Rough figures, taken from calculations and perturbed at random

4H-SiC, extra O atom between lattice sites directly beside a single P atom replacing C; approximate HSE06; E_B (neutral): 0.08 eV
diamond-cubic Ge [Fd-3m], nearest-neighbor pair of a N_Ge substitution and an In_Ge substitution; approximate HSE06; binding energy (positive if they attract) (In_Ge(-1) + N_Ge(+1) → In_Ge–N_Ge(0)): 1.65 eV
zinc-blende GaAs, B_Ga-Sn_Ga complex; approximate HSE06; binding energy with pair and constituents neutral: -0.1 eV
bixbyite In2O3, F on O's site next to a vacancy of In; approximate HSE06 (remark: the host may rearrange around F_O–v_In(+2); the host may rearrange around v_In(+1)); binding energy (positive if they attract) (F_O(+1) + v_In(+1) → F_O–v_In(+2)): 0.49 eV
β-Ga2O3 [C2/m], Al_Ga-F_O complex; approximate HSE06; fixed-charge binding energy for Al_Ga(0) + F_O(+1) → Al_Ga–F_O(+1): 0.05 eV
low quartz (SiO2), Ga on the Si site next to substitutional Sn on the Si sublattice; approximate HSE06; fixed-charge binding energy (q = 0): 0.03 eV
baddeleyite-type HfO2, interstitial H beside N substituting for O; approximate HSE06 (remark: the host may rearrange around N_O–H_i(+5); N_O–H_i(+5) may not be converged); complex binding energy for total charge +5: -0.08 eV
alpha-Al2O3 [R-3c], C on O's site next to Ga on Al's site; approximate HSE06; defect-pair binding energy for C_O(-1) + Ga_Al(0) → C_O–Ga_Al(-1): 0.52 eV
wurtzite AlN, yttrium at an aluminum site paired with an extra, interstitial nitrogen atom; approximate HSE06; binding energy of the pair in charge state +3: 0.23 eV
silicon, Sn on Si's site next to interstitial C; approximate HSE06; binding energy (attraction positive) for Sn_Si(0) + C_i(0) → Sn_Si–C_i(0): 0.73 eV
wurtzite GaN, Mg_Ga-V_Ga pair; approximate HSE06 (remark: Mg_Ga–v_Ga can rearrange into a lower defect); energy gain upon Mg_Ga(-1) + v_Ga(-2) → Mg_Ga–v_Ga(-3): -0.34 eV
β-Si3N4 [P63/m], C at a site normally held by Si paired with C occupying one Si site at nearest-neighbour distance; approximate HSE06; binding energy of the neutral pair: 0.23 eV